compound	symmetry	theory	reflectance at 633 nm [%]
orthorhombic Y3Pt2Ge	Cmmm	ML-r²SCAN	54
monoclinic Ca15Y6Sc4Ni10	C2	ML-r²SCAN	56
monoclinic ScLaTi2	P2/m	ML-r²SCAN	61
As3Rh2PdAg3	P-62m	ML-r²SCAN	50
CaMn2Ga2C	P4/mmm	ML-r²SCAN	51
orthorhombic Sc3Pd2N	Cmmm	ML-r²SCAN	48
hexagonal LaPt2Co5	P-6m2	ML-r²SCAN	61
orthorhombic Ni8V2As	Immm	ML-r²SCAN	64
tetragonal LaCaPt2	P4/mmm	ML-r²SCAN	54
LaNiSn3	Pbcm	ML-r²SCAN	56
trigonal Pt2AgIn7	P3m1	ML-r²SCAN	68
Sc2Al12InGaFe	Pnma	ML-r²SCAN	67